These calculated values have been blurred a little, so none is exact

- zinc-blende ZnSe (F-43m), Se vacancy: approximate HSE06 (0/2+) defect level above the top of the valence band 1.05 eV
- ZB gallium(III) arsenide, H_i-As_Ga complex: approximate HSE06 (1−/1+) defect level above the top of the valence band 1.34 eV
- 4H-silicon carbide, V_C-V_C complex: approximate HSE06 (2−/1−) defect level above the top of the valence band 2.95 eV
- monoclinic ordered Hf0.5Zr0.5O2 (Pc), Y_Hf-N_O complex, an ordered alloy: approximate HSE06 (remark: N_O–Y_Hf(+1) is lower with its parts further apart) (0/1+) defect level above the top of the valence band 1.86 eV
- wurtzite GaN (P63mc), C on Ga's site next to Sc on Ga's site: approximate HSE06 (0/1+) defect level above the top of the valence band 3.33 eV
- zincblende boron arsenide, Si_B-As_B complex: approximate HSE06 (1−/0) defect level above the top of the valence band 1.42 eV
- monoclinic zirconium oxide, Sr_Zr-Ge_Zr complex: approximate HSE06 (remark: the host may rearrange around Ge_Zr–Sr_Zr(+1); a lower state of Ge_Zr–Sr_Zr(+1) may be missing; the host may rearrange around Ge_Zr–Sr_Zr(0)) (0/1+) defect level above the top of the valence band 0.19 eV
- HfO2 (Pca21), Ti on Hf's site next to a vacancy of Hf: approximate HSE06 (remark: the host may rearrange around Ti_Hf–v_Hf(-1); Ti_Hf–v_Hf can rearrange into a lower defect) (2−/1−) defect level above the top of the valence band 1.28 eV
- diamond cubic silicon (Fd-3m), V_Si-Ge_Si complex: approximate HSE06 (0/1+) defect level above the top of the valence band -0.1 eV
- rocksalt magnesia, Ga_Mg-Al_Mg complex: approximate HSE06 (0/2+) defect level above the top of the valence band 5.05 eV
- tetragonal strontium titanium oxide, Fe_Ti: approximate HSE06 (remark: sensitive to the host's soft mode; the perfect host can distort, which the reference lacks) (1−/1+) defect level above the top of the valence band 0.63 eV
- A-lanthanum(III) oxide, V_La-Hf_La complex: approximate HSE06 (remark: Hf_La–v_La(-4) may not be converged) (4−/3−) defect level above the top of the valence band 5.01 eV